Formula & Space group & Functional & Result \\
\hline
ordered U2AsTe0.5S0.5 & P2/m & ML-DFT (r2SCAN) & interband ε2 (0.5 eV) 34.0 \\
Sr3NiHf4O12 & Pm & ML-DFT (r2SCAN) & refractive index 2.08 \\
PdCoInO4 & P-1 & ML-r2SCAN+U & lead of parallel spins over the best other order -16 meV per magnetic atom \\
Pd4Pt4Te & I4/mmm & ML-DFT (r2SCAN) & Poisson ratio 0.398 \\
YNbO4 & C2/m & ML-DFT (r2SCAN) & estimated gap slope with log volume -1.24 eV \\
MgInAlF6 & P312 & ML-DFT (r2SCAN) & density 3.41 g/cm³ \\
Mg5Ba4Au4 & I4/m & ML-DFT (r2SCAN) & reflectance (dip in reflectance) 56.6 % \\
ordered Hg0.25Zn0.75O & P3m1 & ML-DFT (r2SCAN) & largest shear d 23.3 pC/N \\
GdHg8Cd7PSe8S7 & C2/m & ML-r2SCAN+rVV10 & magnetisation 0.089 T \\
Ta3Al & Cmmm & ML-DFT (r2SCAN) & density 13.7 g/cm³ \\
Cs2YLuTl2O8 & C2/c & ML-r2SCAN+U & net moment 0.000 μB per atom \\
Zn2Ni[B(OH)4]2(OH)4 & P-1 & ML-r2SCAN+rVV10 & largest atomic moment 1.70 μB \\